{"formula": "Sb2O2(TeO3)", "sg": "Aem2", "case": "(311) surface", "xc": "ML-r2SCAN+rVV10", "predicted band gap at the surface [eV]": 2.51}
{"formula": "RbDyCdTe₃", "sg": "Cmcm", "case": "(011) slab", "xc": "ML-r2SCAN+rVV10", "remark": "4f levels left out", "predicted band gap at the surface [eV]": 1.66}
{"formula": "K3InS3", "sg": "P21/c", "case": "(001) surface", "xc": "ML-r2SCAN+rVV10", "predicted band gap at the surface [eV]": 2.87}
{"formula": "RbCuSe", "sg": "Cmcm", "case": "(100) slab", "xc": "ML-r2SCAN+rVV10", "predicted band gap at the surface [eV]": 1.65}